Approximate values from a learned model for known or invented materials (not first-principles results):

We ran ML-DFT-r2SCAN on Mg2Cu(111) surface (space group Fddd) and found that its workfunction is 3.67 eV. When Co9O14 (space group C2/m) is calculated with ML-r²SCAN+U, the B_0 is 166 GPa. When Zr6AgAu (space group I4/mmm) is calculated with ML-DFT-r2SCAN, the plasma frequency is 3.20 eV. We ran ML-DFT-r2SCAN on crystalline Al3Cd/a-ZrO2 (remark: a learned potential made the glass) and found that its unrelaxed work of adhesion is 2.05 J/m^2. When TaSc/a-ZrO2 is calculated with ML-DFT-r2SCAN (remark: a learned potential made the glass; this method failed a lab check), the effective work function is 3.63 eV. When a-Ga0.83Si0.17O0.63N0.63 is calculated with ML-r²SCAN with HSE06's shift (remark: a learned potential made the glass; this method failed a lab check), the predicted Tauc bandgap E_g is 3.04 eV. We ran ML-DFT-r2SCAN on SrCeP2 (space group R-3m) (for T = 300 K) and found that its isotopically pure lattice thermal conductivity is 10.7 W m-1 K-1. We ran ML-DFT-r2SCAN on Mg6TcO8(331) surface (space group Fm-3m) (from the bulk band edges) and found that its valence band maximum below the vacuum level is 4.79 eV. When a-Y2O3-ZnO (molar ratio 46:54) is calculated with ML-r²SCAN+rVV10 (remark: a learned potential made the glass), the ΔE_f is -3.07 eV per atom. We ran ML-DFT-HSE06 on a-Al2O3-Ta2O5-Y2O3 (molar ratio 69:23:8) (remark: a learned potential made the glass) and found that its predicted bandgap with tail states is 5.11 eV. We ran ML-DD-RSH-CAM on Mg replacing Ga in GaAs (space group P6_3mc) (remark: further charges may be stable) and found that its E(0/-) - E_VBM is 0.02 eV. When the (0001) surface of Ba5W4O15 (space group R-3m) is calculated with ML-DFT-r2SCAN, the workfunction is 2.52 eV. When a-S77Se12Si9As2 is calculated with an ML model of a learned potential, the density is 2.18 g/cm3. We ran ML-r²SCAN with HSE06's shift on a-Y2O3-B2O3-SiO2-Al2O3 (molar ratio 35.3:21:31.9:11.8) (remark: a learned potential made the glass; this method failed a lab check) and found that its predicted Tauc bandgap E_g is 6.26 eV. We ran ML-r²SCAN with HSE06's shift on a-Lu2O3-Al2O3 (molar ratio 54:46) (remark: a learned potential made the glass; this method failed a lab check) and found that its predicted Tauc bandgap E_g is 5.40 eV. When P-3m1 Er2O2Se(0001) on Pm-3m BaSnO3(100) is calculated with ML-r²SCAN+rVV10 with HSE06 band edges (remark: 4f levels left out), the ΔE_v (Er2O2Se relative to BaSnO3) is 2.40 eV. We ran ML-DFT-r2SCAN on RbLiCdSe2 (space group I-4m2) and found that its elastic shear modulus is 14.4 GPa. When CrMn/a-ZrO2 is calculated with ML-DFT-r2SCAN (remark: a learned potential made the glass; this method failed a lab check), the effective work function is 4.15 eV. When LiBiI4(100) surface (space group P2/c) is calculated with ML-r²SCAN+D4, the valence band maximum below the vacuum level is 6.68 eV. We ran ML-r²SCAN+rVV10 on double-layer VTe2 (remark: this method failed a lab check) and found that its energy per unit area required to separate the layers is 0.361 J/m^2. When MgRh2O4 (space group Pnma) is calculated with ML-DD-r²SCANH with spin-orbit coupling, the predicted VBM–CBM gap is 2.78 eV. We ran ML-r²SCAN with HSE06 band edges on Nb3Pb on top of 4H-SiC(0001) (remark: this method failed a lab check) and found that its n-type barrier height is 0.95 eV. When V5In3Sb2Ru5 (space group C2/m) is calculated with ML-DFT-r2SCAN, the plasma frequency is 1.70 eV. When Ba vacancy (Vac_Ba) diffusion in BaSn2O4 (space group Pnma) (ion charge: 2, path: the easiest) is calculated with ML-r²SCAN on a learned potential's paths, the migration energy ΔE_m is 1.50 eV. When Ni71Y18C11 metallic glass is calculated with ML-DFT-r2SCAN (remark: a learned potential made the glass), the density is 7.49 g/cm3. When O vacancy (Vac_O) diffusion in BaNb7O9 (space group P4/mmm) (path: the easiest) is calculated with ML-r²SCAN on a learned potential's paths, the migration energy ΔE_m is 2.25 eV. When amorphous Zr40Ta30Ge24Te6 oxide is calculated with ML-r²SCAN+rVV10 (remark: a learned potential made the glass), the ΔE_f is -2.86 eV per atom. When an O self-interstitial in Nb2Al4Bi2PbO14 (space group Pnma) is calculated with ML-r²SCAN with HSE06 band edges (remark: further charges may be stable), the E(+/0) - E_VBM is 0.50 eV. We ran ML-DFT-r2SCAN on Sb at infinite dilution in Ti (space group P6_3/mmc) and found that its solution energy referenced to the solute's elemental chemical potential is -1.33 eV. We ran ML-r²SCAN+D4 on Sc4Se3SBr4(001) surface (space group P2_1/m) and found that its valence band maximum below the vacuum level is 6.58 eV. We ran ML-DFT-HSE06 on SbGa(BO3)2 (space group P4/mnc) and found that its predicted VBM–CBM gap is 4.69 eV. We ran ML-r²SCAN+rVV10 with HSE06 band edges on cubic TiN(100) on top of orthorhombic Rh2O3(100) (remark: this method failed a lab check) and found that its n-type barrier height is 0.87 eV.